Rough figures, taken from calculations and perturbed at random

{"formula": "beta-Ga2O3", "sg": "C2/m", "case": "S on O's site next to S on O's site", "xc": "approximate HSE", "transition level (2+/0) above Ev [eV]": 2.01}
{"formula": "monoclinic zirconium(IV) oxide", "case": "nearest-neighbor Si_Zr–Y_Zr pair", "xc": "approximate HSE", "remark": "the host may rearrange around Si_Zr–Y_Zr(+1)", "donor level (1+/0) above Ev [eV]": 0.46}
{"formula": "3C-SiC", "sg": "F-43m", "case": "N on C's site next to O on C's site", "xc": "approximate HSE", "triple donor level (3+/2+) above Ev [eV]": 1.23}
{"formula": "ferroelectric orthorhombic hafnium(IV) oxide", "case": "V_Hf", "xc": "approximate HSE", "remark": "v_Hf(0) can rearrange into a lower defect; the host may rearrange around v_Hf(0); the host may rearrange around v_Hf(-1); v_Hf can rearrange into a lower defect", "acceptor level (0/1−) above Ev [eV]": 1.88}
{"formula": "diamond cubic elemental silicon", "sg": "#227", "case": "nearest-neighbor Se_Si–Sn_Si pair", "xc": "approximate HSE", "donor level (1+/0) above Ev [eV]": 0.78}